C₂₂H₃₂N₁₂O₁₀Cd [#2] was studied in ML-r²SCAN+rVV10, where its estimated band-gap energy equals 3.2 eV.
SbRhIn2 [Cmcm] was studied in ML-r2SCAN meta-GGA, where its estimated band-gap energy equals 0.0 eV.
FrNa₂AsS₄ [#121] was studied in ML-r2SCAN meta-GGA, where its estimated band-gap energy equals 2.4 eV.
triclinic CaSi₂O₅ was studied in ML-r2SCAN meta-GGA, where its estimated band-gap energy equals 5.9 eV.
BaSrY₂Zr₂Bi₆ [#10] was studied in ML-r2SCAN meta-GGA, where its estimated band-gap energy equals 0.0 eV.
Within ML-r2SCAN meta-GGA, LaHfSc₅ [#123] is found to have an estimated band-gap energy of 0.0 eV.
Within ML-r²SCAN+rVV10, NpTl₂Ga₄Bi₃S₁₂ [#10] is found to have an estimated band-gap energy of 0.7 eV.
Within ML-TASK, Ba₆CaCd₂O₉ [#14] is found to have an estimated band-gap energy of 3.7 eV.